{"formula": "Mg2SSe", "sg": "P3m1", "xc": "ML-r2SCAN and r2SCAN+rVV10", "static εr": 6.50}
{"formula": "CaLaMg2Ni2", "sg": "P4/mmm", "xc": "ML-r²SCAN", "Drude plasma energy ħΩ_p [eV]": 3.77}
{"formula": "Ga4Ce2S9", "sg": "C2/c", "xc": "ML-r2SCAN and r2SCAN+rVV10", "static εr": 13.7}
{"formula": "CsLiZrTe3", "sg": "Cmcm", "xc": "ML-r2SCAN+rVV10", "ΔHf [eV/atom]": -1.22}